Learned estimates of DFT results for real and hypothetical materials (not simulated directly)

[ML-r²SCAN] BaSr2Mg3Si3Ir6 (P21/m, monoclinic): modulus of rigidity = 43 GPa
[ML-r2SCAN+rVV10] SrZn4Te2S3 (P-4m2): modulus of rigidity = 22 GPa
[ML-r2SCAN+rVV10] Ti2Se3S (P-3m1, trigonal): modulus of rigidity = 25 GPa
[ML-r2SCAN+rVV10] WAuTeSe2S (P3m1): modulus of rigidity = 21 GPa